{"compound": "amorphous Zr16.1Ti15.4Ba2.7O65.8", "method": "ML-r2SCAN+rVV10", "remark": "a learned potential made the glass", "Young's modulus [GPa]": 117}
{"compound": "amorphous Zn35.3B11.8O52.9", "method": "ML-r2SCAN+rVV10", "remark": "a learned potential made the glass", "Young's modulus [GPa]": 80}
{"compound": "amorphous iron-cobalt-zirconium-aluminum (33 at.% Fe, 33 at.% Co, 23 at.% Zr and 11 at.% Al)", "method": "ML-DFT-r2SCAN", "remark": "a learned potential made the glass; the modulus is about 15% above a fully relaxed glass's", "Young's modulus [GPa]": 122}
{"compound": "amorphous P14Se31Si42Te13", "method": "ML-r2SCAN+rVV10", "remark": "a learned potential made the glass", "Young's modulus [GPa]": 29.6}
{"compound": "amorphous BC:H (64 at.% B, 22 at.% C and 14 at.% H, ρ = 1.824 g/cm³)", "method": "ML-r2SCAN+rVV10", "remark": "a learned potential made the glass", "Young's modulus [GPa]": 182}
{"compound": "amorphous Hf78Na13Ge9 oxide", "method": "ML-r2SCAN+rVV10", "remark": "a learned potential made the glass", "Young's modulus [GPa]": 127}
{"compound": "amorphous Sb87Ga13 oxide", "method": "ML-r2SCAN+rVV10", "remark": "a learned potential made the glass", "Young's modulus [GPa]": 80}
{"compound": "amorphous Zn21.8In12.8Zr8.1O57.3", "method": "ML-r2SCAN+rVV10", "remark": "a learned potential made the glass", "Young's modulus [GPa]": 105}
{"compound": "amorphous N:H (39 at.% N and 61 at.% H, ρ = 2.877 g/cm³)", "method": "ML-r2SCAN+rVV10", "remark": "a learned potential made the glass", "Young's modulus [GPa]": 420}
{"compound": "amorphous Ti78Ni22 oxide", "method": "ML-r2SCAN+rVV10", "remark": "a learned potential made the glass", "Young's modulus [GPa]": 123}
{"compound": "amorphous Ge43As23Se20Te14", "method": "ML-r2SCAN+rVV10", "remark": "a learned potential made the glass", "Young's modulus [GPa]": 34.2}
{"compound": "amorphous In24.1Na15.7Ga6.5O53.7", "method": "ML-r2SCAN+rVV10", "remark": "a learned potential made the glass", "Young's modulus [GPa]": 79}
{"compound": "amorphous Al22.6La9.4Nb5.7O62.3", "method": "ML-r2SCAN+rVV10", "remark": "a learned potential made the glass", "Young's modulus [GPa]": 107}
{"compound": "amorphous Ta24Ge5.3O70.7", "method": "ML-r2SCAN+rVV10", "remark": "a learned potential made the glass", "Young's modulus [GPa]": 87}
{"compound": "amorphous Zn17.2Si9Sn7.4Ti5.5O60.9", "method": "ML-r2SCAN+rVV10", "remark": "a learned potential made the glass", "Young's modulus [GPa]": 98}
{"compound": "amorphous arsenic-antimony-tellurium-selenium (8 at.% As, 63 at.% Sb, 15 at.% Te and 14 at.% Se)", "method": "ML-r2SCAN+rVV10", "remark": "a learned potential made the glass", "Young's modulus [GPa]": 27.2}
{"compound": "amorphous nickel-lutetium-silicon (54 at.% Ni, 10 at.% Lu and 36 at.% Si)", "method": "ML-DFT-r2SCAN", "remark": "a learned potential made the glass; the modulus is about 15% above a fully relaxed glass's", "Young's modulus [GPa]": 136}
{"compound": "amorphous Zn23.7In14.8Ga6.3O55.3", "method": "ML-r2SCAN+rVV10", "remark": "a learned potential made the glass", "Young's modulus [GPa]": 100}
{"compound": "amorphous tin-molybdenum-antimony (46 at.% Sn, 45 at.% Mo and 9 at.% Sb)", "method": "ML-r2SCAN+rVV10", "remark": "a learned potential made the glass", "Young's modulus [GPa]": 80}
{"compound": "amorphous Bi16.6Ge9Ta9O65.4", "method": "ML-r2SCAN+rVV10", "remark": "a learned potential made the glass", "Young's modulus [GPa]": 61}
{"compound": "amorphous Cu54Mg46 oxide", "method": "ML-r2SCAN+rVV10", "remark": "a learned potential made the glass", "Young's modulus [GPa]": 97}
{"compound": "amorphous platinum-silicon-boron (76 at.% Pt, 6 at.% Si and 18 at.% B)", "method": "ML-DFT-r2SCAN", "remark": "a learned potential made the glass; the modulus is about 15% above a fully relaxed glass's", "Young's modulus [GPa]": 106}
{"compound": "amorphous Si51Nb31Mg18 oxynitride with 44% N", "method": "ML-r2SCAN+rVV10", "remark": "a learned potential made the glass", "Young's modulus [GPa]": 131}
{"compound": "amorphous Ta16.8Mg15.3Hf3.6O64.3", "method": "ML-r2SCAN+rVV10", "remark": "a learned potential made the glass", "Young's modulus [GPa]": 114}
{"compound": "amorphous B32.2Mg6.1Zr2.4O59.3", "method": "ML-r2SCAN+rVV10", "remark": "a learned potential made the glass", "Young's modulus [GPa]": 51.7}
{"compound": "amorphous Hf12.6Si12.3Bi10.2O65", "method": "ML-r2SCAN+rVV10", "remark": "a learned potential made the glass", "Young's modulus [GPa]": 79}
{"compound": "amorphous Ti67N33 oxide", "method": "ML-r2SCAN+rVV10", "remark": "a learned potential made the glass", "Young's modulus [GPa]": 85}
{"compound": "amorphous Si25.8Ba7.3Al3.3O63.7", "method": "ML-r2SCAN+rVV10", "remark": "a learned potential made the glass", "Young's modulus [GPa]": 58}
{"compound": "amorphous Hf24.7Si6.1Mg5.3Al1.9O46.5N15.5", "method": "ML-r2SCAN+rVV10", "remark": "a learned potential made the glass", "Young's modulus [GPa]": 147}
{"compound": "amorphous Hf28.9Zr4.6Si1.8O53.1N11.7", "method": "ML-r2SCAN+rVV10", "remark": "a learned potential made the glass", "Young's modulus [GPa]": 153}
{"compound": "amorphous Hf50Zr30Na20 oxide", "method": "ML-r2SCAN+rVV10", "remark": "a learned potential made the glass", "Young's modulus [GPa]": 120}
{"compound": "amorphous Si14.8Y9.6B8.9Al3.7O63", "method": "ML-r2SCAN+rVV10", "remark": "a learned potential made the glass", "Young's modulus [GPa]": 76}